Approximate values: calculated results with some random noise added.

Estimated pairing energy ((Zn_{Al}-V_{Al})[-] from Zn_{Al}[-] + V_{Al}[0], positive if bound) for Zn on Al's site next to a vacancy of Al in wurtzite AlN (P63mc) (remark: Zn_Al–v_Al can rearrange into a lower defect; v_Al can rearrange into a lower defect) (approximate DFT (r2SCAN)): about 0.39 eV.
Q: What is the approximate PBE0 pairing energy ((V_{La}-V_{O})[2-] from V_{La}[3-] + V_{O}[+], positive if bound) for a lanthanum–oxygen divacancy in rhombohedral lanthanum aluminate? A: about 0.32 eV.
Result for substitutional O on the P site adjacent to substitutional Sn on the In site in InP (indium phosphide), approximate hybrid DFT (HSE06) level, pairing energy (Fermi energy at mid-gap, positive if bound): about -0.26 eV.
Applied to substitutional Be on the Al site adjacent to substitutional Ti on the Al site in AlN (aluminum nitride), approximate PBE0 gives the pairing energy ((Be_{Al}-Ti_{Al})[-] from Be_{Al}[-] + Ti_{Al}[0], positive if bound) as about 0.21 eV.
Applied to a Si monovacancy adjacent to a H interstitial defect in beta-silicon nitride (remark: v_Si(-4) may not be converged; v_Si can rearrange into a lower defect), approximate PBE0 gives the pairing energy ((V_{Si}-Hᵢ)[3-] from V_{Si}[4-] + Hᵢ[+], positive if bound) as 4.94 eV.
